Surrogate-model predictions

surrogate DFT-HSE06 run on baddeleyite-type hafnium oxide, Na_Hf-Ca_Hf (remark: shallow levels aren't counted) finished: E(3-/5-) - E_VBM = 2.47 eV